All results below come from a machine-learned surrogate that estimates what the named method would give; none is a calculation or measurement. Some random noise has been added.

For reference, the surrogate HSE06 stepwise interstitial binding energy for the complex formed when an interstitial Nb atom joins the dopant-decorated vacancy ZnV in silicon (remark: all defects neutral) is 2.69 eV.
With the surrogate HSE06 functional, the pair stabilization energy (energy saved by combining two neutral defects into a neutral complex) for the first-neighbour pair formed by In occupying one Ge site and Sn substituting for Ge in SiGe works out to 0.5 eV.
For a cluster of one P and three Zn substituted next to a vacancy in Ge (Fd-3m), the overall cluster binding energy (all species neutral, positive when more stable than the fully separated parts) expected from surrogate HSE06 is 4.40 eV.
When Se at a site normally held by Ge paired with Zr at a site normally held by Ge at nearest-neighbour distance in SiGe (F-43m) is treated with surrogate HSE06, the neutral complex binding energy is 1.2 eV.
We report the surrogate HSE06 binding energy (drop in energy from two distant neutral defects to one neutral pair) for a complex of W at an interstitial site and Fe at an interstitial site at nearest-neighbour separation in C as 4.33 eV.
Turning to the nearest-neighbour configuration of the Sb_S substitutional defect and a single W vacancy in WS2 (P63/mmc), the surrogate HSE06 neutral-pair binding energy (positive when the pair is more stable than its separate neutral parts) amounts to 1.54 eV.
The trapping energy (energy released when the neutral cluster binds one more neutral interstitial) obtained with surrogate HSE06 for a single As2V defect in germanium with a single Al interstitial attached is 4.75 eV.
Next is SnO2 with an empty Sn lattice site sitting right next to the Ba-on-Sn substitution, where surrogate HSE06 puts the binding energy (neutral pair relative to its separate neutral parts, positive if bound) at 2.3 eV.
The surrogate r2SCAN value of the relaxed separation work (lower of the values for leaving the impurity on the film or on the substrate) for the interface between Re(0001) and wurtzite-type ZnO(10-10) containing 7.0e14 atoms/cm² of F (remark: not checked against measurements) is 1.07 J/m2.
If you need the complex binding energy (sum of the two neutral formation energies minus that of the neutral pair) for the nearest-neighbour pair of one Pt atom in place of a host Ca atom and N at an interstitial site in fluorite CaF2, surrogate HSE06 gives 7.34 eV.
Method: surrogate HSE06; property: neutral complex binding energy; structure: the 1NN complex of the Li interstitial with a single Nb interstitial in MgO; value: 1.20 eV.
For the Nb-on-Ge substitution with a substitutional Cr atom as its nearest neighbour in Ge (Fd-3m), the neutral binding energy (referenced to the two isolated neutral defects, positive if pairing is favoured) at the surrogate HSE06 level of theory is about 2.3 eV.
The relaxed work of adhesion for the Cu(111)/Si-ended La2SiO5(010) (X1 oxyorthosilicate structure) interface after the addition of 3/4 ML of B (remark: not checked against measurements), according to surrogate r2SCAN, is 0.5 J/m².
The surrogate r2SCAN interfacial segregation energy for a single Ni interstitial where Rh2Ge meets Ge(111) (remark: an idealized interface) is about -1.5 eV.
Note that the surrogate HSE06 binding energy (neutral pair relative to its separate neutral parts, positive if bound) for the Cl-on-As substitution and an interstitial vanadium atom side by side in zinc-blende AlAs is 0.6 eV.
Note that the surrogate HSE06 binding energy (neutral pair relative to its separate neutral parts, positive if bound) for one Cl atom adsorbed on the sheet in the first coordination shell of one Zr atom adsorbed on the sheet in monolayer MoS2 is 3.95 eV.
Evaluating the pair binding energy (energy of the isolated neutral defects minus that of the neutral pair) for Zr substituting for Ge with one Mo atom in an interstitial position as its nearest neighbour in germanium with surrogate HSE06 gives about 2.22 eV.
